Calculated results with some random noise added

* wurtzite ZnO [P63mc], Zn monovacancy and the Zn vacancy side by side: approximate HSE06 (remark: the host may rearrange around v_Zn–v_Zn(0)) binding energy with pair and constituents neutral 1.32 eV
* monoclinic HfO2 [P21/c], nearest-neighbor pair of F on the O site and C replacing an O atom: approximate HSE06 binding energy with the Fermi level at the conduction band's bottom 0.89 eV
* wurtzite GaN, Fe replacing a Ga atom paired with Mg in place of one Ga atom: approximate HSE06 association energy for Fe_Ga(0) + Mg_Ga(0) → Fe_Ga–Mg_Ga(0) 0.6 eV
* silicon, substitutional As on the Si site adjacent to C at a site normally held by Si: approximate HSE06 binding energy with pair and constituents neutral -0.19 eV